Machine-learning estimates, not calculations

Formula; Case; Theory; Remark; Result
α-quartz SiO2; extra Cr atom between lattice sites and the Ge-on-Si substitution on neighbouring sites; ML-predicted HSE06; shallow levels aren't counted; thermodynamic charge transition level (+2/+1) from the valence band 2.21 eV
monoclinic HfO2; vacant oxygen site paired with an extra, interstitial iron atom; ML-HSE06; shallow levels aren't counted; charge transition level (+1/0) below the conduction band minimum 1.66 eV